Surrogate-model predictions

Pbcn Mo2C(101) on I4/mmm Ba2PbO4(112) | ML-r²SCAN+rVV10 (remark: this method failed a lab check: work of separation) | work of separation: 3.34 J/m²